Properties predicted by machine learning for materials that may not exist (not simulated directly).

Formula, Symmetry, Method, Reflectivity at the bottom of the spectral dip [%]
TaMnCoGe3Ru10, R-3, ML-r²SCAN, 58
NpC, R-3m, ML-r²SCAN, 37
Sc8GeMo3S4, No. 166, ML-r²SCAN, 43
Mn5S8 (manganese sulfide), No. 123, ML-r²SCAN, 30
Zr-Nb-Cu compound Zr2NbCu9, No. 139, ML-r²SCAN, 46
Pt15Ru2Ni3V6Lu6, No. 160, ML-r²SCAN, 56
Ti3Ir4Zn, Pmma, ML-r²SCAN, 51
NiCuSr2Ba2C2, No. 85, ML-r²SCAN, 31